Surrogate-model predictions

{"compound": "silicon", "system": "Ag on Si's site next to interstitial Na", "method": "surrogate HSE06", "binding energy (positive if they attract) (between neutral defects) [eV]": 1.14}
{"compound": "monoclinic ZrO2", "space_group": "P21/c", "system": "K on Zr's site next to S on O's site", "method": "ML-HSE06", "fixed-charge binding energy for K_Zr(-3) + S_O(+2) → K_Zr–S_O(-1) [eV]": 2.29}
{"compound": "monoclinic HfO2", "system": "Ba occupying one Hf site directly beside Sr at a site normally held by Hf", "method": "surrogate HSE06", "binding energy (positive if they attract) (Fermi level at mid-gap) [eV]": -0.38}
{"compound": "wurtzite AlN", "space_group": "P63mc", "system": "C on N's site next to interstitial Co", "method": "estimated HSE06", "association energy for C_N(-1) + Co_i(0) → C_N–Co_i(-1) [eV]": 0.5}
{"compound": "wurtzite GaN", "space_group": "P63mc", "system": "hafnium atom occupying a gallium site paired with a fluorine interstitial", "method": "surrogate HSE06", "neutral-state association energy [eV]": 3.55}
{"compound": "β-Ga2O3", "system": "Fe on Ga's site next to Si on O's site", "method": "ML-predicted HSE06", "complex binding energy for total charge +5 [eV]": 0.66}
{"compound": "α-Al2O3", "space_group": "R-3c", "system": "substitutional arsenic on the aluminum sublattice next to a lithium interstitial", "method": "estimated HSE06", "neutral binding energy [eV]": 2.88}
{"compound": "zinc-blende BAs", "system": "complex of Fe substituting for B and a missing As atom", "method": "surrogate HSE06", "binding energy (positive if they attract) (Fe_B(-1) + v_As(-1) → Fe_B–v_As(-2)) [eV]": 1.66}
{"compound": "tetragonal SrTiO3", "system": "B_Sr-La_Ti complex", "method": "ML-HSE06", "energy released by the reaction B_Sr(+1) + La_Ti(-1) → B_Sr–La_Ti(0) [eV]": 0.71}
{"compound": "HfZrO4", "space_group": "Pc", "system": "nearest-neighbour pair of the N_i defect and the Hf interstitial, an ordered alloy", "method": "estimated HSE06", "binding energy for Hf_i(+2) + N_i(-1) → Hf_i–N_i(+1) [eV]": 1.26}
{"compound": "4H-SiC", "system": "complex of a Sc_Si substitution and interstitial N", "method": "ML-estimated HSE06", "binding energy with the Fermi level at the conduction band's bottom [eV]": 0.16}
{"compound": "β-Si3N4", "system": "complex of sulfur at a nitrogen site and a V_N vacancy", "method": "ML-predicted HSE06", "binding energy (attraction positive) for S_N(0) + v_N(-1) → S_N–v_N(-1) [eV]": 2.03}
{"compound": "zinc-blende ZnTe", "system": "La substituting for Zn directly beside the Ge-on-Zn substitution", "method": "surrogate HSE06", "binding energy (positive if they attract) (Fermi level at the valence band's top) [eV]": -0.42}
{"compound": "zircon-type HfSiO4", "system": "Na substituting for Si in the first coordination shell of an extra O atom between lattice sites", "method": "ML-HSE06", "binding energy (positive if they attract) (between neutral defects) [eV]": 1.96}
{"compound": "wurtzite ZnO", "space_group": "P63mc", "system": "nearest-neighbour pair of substitutional Al on the Zn site and substitutional S on the O site", "method": "estimated HSE06", "stabilization energy of the pair in Al_Zn(+1) + S_O(0) → Al_Zn–S_O(+1) [eV]": -0.33}
{"compound": "rutile SnO2", "space_group": "P42/mnm", "system": "As on Sn's site next to Si on Sn's site", "method": "surrogate HSE06", "binding energy (attraction positive) for As_Sn(-1) + Si_Sn(0) → As_Sn–Si_Sn(-1) [eV]": 0.27}
{"compound": "BN", "space_group": "F-43m", "system": "nearest-neighbor pair of a hydrogen interstitial and a Re_B substitution", "method": "ML-predicted HSE06", "binding energy (positive if they attract) (Re_B(+2) + H_i(+1) → Re_B–H_i(+3)) [eV]": -0.95}
{"compound": "B1 MgO", "system": "Y substituting for Mg beside substitutional Be on the Mg sublattice", "method": "surrogate HSE06", "energy gain upon Be_Mg(-1) + Y_Mg(+1) → Be_Mg–Y_Mg(0) [eV]": 0.88}
{"compound": "alpha-quartz SiO2", "space_group": "P3221", "system": "one Be atom in place of a host Si atom next to Y substituting for Si", "method": "estimated HSE06", "reaction energy gain for Be_Si(0) + Y_Si(-1) → Be_Si–Y_Si(-1) [eV]": 2.08}
{"compound": "cubic Y2O3", "space_group": "Ia-3", "system": "nearest-neighbour pair of a single Cu atom replacing Y and interstitial Li", "method": "surrogate HSE06", "complex binding energy for total charge -1 [eV]": 1.45}
{"compound": "crystalline InGaZnO4, with Ga and Zn ordered in rows", "system": "As on Zn's site next to As on Zn's site", "method": "surrogate HSE06", "Fermi-level-dependent binding energy at the valence band's top [eV]": -3.99}
{"compound": "diamond", "system": "nearest-neighbor pair of interstitial Li and substitutional Sb on the C sublattice", "method": "estimated HSE06", "binding energy of the neutral pair [eV]": 3.58}
{"compound": "sinoite (Si2N2O)", "system": "one F atom in place of a host N atom next to a single Ca atom replacing Si", "method": "ML-estimated HSE06", "binding energy associated with Ca_Si(-1) + F_N(+2) → Ca_Si–F_N(+1) [eV]": 3.36}
{"compound": "ZB InP", "system": "Al_In-Mn_i pair", "method": "estimated HSE06", "complex binding energy, Al_In(0) + Mn_i(+2) → Al_In–Mn_i(+2) [eV]": 0.1}
{"compound": "diamond-cubic Ge", "space_group": "Fd-3m", "system": "interstitial Mn atom with In substituting for Ge as its nearest neighbour", "method": "ML-estimated HSE06", "binding energy with pair and constituents neutral [eV]": 1.14}
{"compound": "zinc-blende SiGe", "system": "Sn_Ge substitutional defect as a nearest neighbour of the O-on-Ge substitution, an ordered alloy", "method": "estimated HSE06", "binding energy (attraction positive) for O_Ge(+1) + Sn_Ge(0) → O_Ge–Sn_Ge(+1) [eV]": 0.32}
{"compound": "ZrSiO4", "space_group": "I41/amd", "system": "As_O substitutional defect in the first coordination shell of Hf at a site normally held by Si", "method": "estimated HSE06", "binding energy (positive if they attract) (As_O(+3) + Hf_Si(0) → As_O–Hf_Si(+3)) [eV]": 0.89}
{"compound": "anatase TiO2", "system": "Te on O's site next to Zr on Ti's site", "method": "surrogate HSE06", "binding energy (positive if they attract) (Te_O(+2) + Zr_Ti(0) → Te_O–Zr_Ti(+2)) [eV]": -0.02}
{"compound": "rhombohedral LaAlO3", "system": "missing Al atom beside B at a La site", "method": "surrogate HSE06", "complex binding energy, B_La(+1) + v_Al(+2) → B_La–v_Al(+3) [eV]": 0.7}
{"compound": "hexagonal La2O3", "system": "Cu_La-Cl_i pair", "method": "ML-estimated HSE06", "binding energy of the complex formed via Cu_La(-1) + Cl_i(+1) → Cu_La–Cl_i(0) [eV]": 1.31}
{"compound": "rutile GeO2", "system": "Nb occupying one Ge site and Ga at a site normally held by Ge side by side", "method": "ML-HSE06", "E_B (neutral) [eV]": 4.03}